Values estimated by a neural network for real and hypothetical materials (not first-principles results):

Formula; Space group; Theory; Remark; Predicted smallest direct band-gap energy Eg,dir [eV]
Rb2SeCl6; R-3, #148; ML-r²SCAN+rVV10; -; 2.97
Na2HAuS2Br2; P4/nmm; ML-HSE06; -; 2.43
CsAgRaSe3; Cmcm; ML-r²SCAN+rVV10; -; 0.92
K2BaUTe4; P2/m; ML-HSE06; -; 1.83
K3SrNd3Ti7O21; C2/c, #15; ML-r²SCANh; 4f levels left out; 3.97
Sc2Ge3Se6; P21, #4; ML-HSE06; -; 1.38
GdZnPO; P4/n, #85; ML-r2SCAN; -; 1.45
ZnSn(SO4)2; C2/m, #12; ML-HSE06; -; 5.55